According to ML-r2SCAN, tetragonal ZnAl2SiN4 (I-42m) has an electronic contribution to the dielectric constant from r2SCAN of 4.54. At the ML-r2SCANh level, triclinic Y2Zn3Ru2W9O29 (P1) shows an electronic contribution to the dielectric constant of 5.78. According to ML-r2SCAN+U and HSE06, monoclinic MnLuF5 (C2/c) has an electronic contribution to the dielectric constant of 2.19. At the ML-r2SCAN level, K3PO4 (Pmn21) shows an electronic contribution to the dielectric constant of 2.28. At the ML-HSE06 level, ZnIn2Po4 (I-4) shows an electronic contribution to the dielectric constant of 11.5. According to ML-HSE06, triclinic CdGe7H2O6·3H2O (P1) has an electronic contribution to the dielectric constant of 3.25. According to ML-HSE06, on the structure from r2SCANh, monoclinic NaLiBaGaAlO2N2 (P2/m) has an ε∞ (HSE06) of 3.96. At the ML-r2SCAN level, cubic WRhAl (F-43m) shows an electronic contribution to the dielectric constant of 28.5. According to ML-HSE06, tetragonal Er3Nb6Cl2O12F (P4/mmm) has an electronic contribution to the dielectric constant of 5.82. According to ML-r2SCAN, Li2HgZn3Ga2S8 (P1) has an electronic contribution to the dielectric constant from r2SCAN of 5.22. According to ML-HSE06, monoclinic KOCN (P2_1/c) has an electronic contribution to the dielectric constant of 2.28. At the ML-r2SCAN and r2SCAN+rVV10 level, orthorhombic LaTmS3 (Pnma) shows an electronic contribution to the dielectric constant of 6.73. According to ML-HSE06, Pd3NiO7 (C2221) has an electronic contribution to the dielectric constant of 9.6. At the ML-r2SCAN level, orthorhombic Hf(CN2)2 (Pbcn) shows an electronic contribution to the dielectric constant from r2SCAN of 4.07. At the ML-r2SCAN level, rhombohedral Ba2PrPO6 (R-3) shows an electronic contribution to the dielectric constant of 3.96. At the ML-PBEsol+U level, rhombohedral Sc2TaVO6 (R3) shows an electronic contribution to the dielectric constant of 7.00. At the ML-r2SCAN level, Zn3Te2Cl2 (P-4m2) shows an electronic contribution to the dielectric constant from r2SCAN of 5.23. According to ML-HSE06, MgZn3S4 (Pmn21) has an electronic contribution to the dielectric constant of 4.74. At the ML-HSE06 level, scheelite-type AgIO4 shows an electronic contribution to the dielectric constant of 3.97. According to ML-r2SCAN, orthorhombic Li2C2SiS6 (Fdd2) has an electronic contribution to the dielectric constant from r2SCAN of 3.95. According to ML-HSE06, orthorhombic Si4ON5H (C222_1) has an electronic contribution to the dielectric constant of 3.29. According to ML-r2SCAN and r2SCAN+rVV10, monoclinic BiGaCr2S6 (P2_1/m) has an electronic contribution to the dielectric constant of 8.8. At the ML-HSE06 level, tetragonal AlSb (P4_2/mnm) shows an electronic contribution to the dielectric constant of 9.3. According to ML-r2SCAN, tetragonal Ag14Bi9Sb3F52 (P-4m2) has an electronic contribution to the dielectric constant from r2SCAN of 3.17.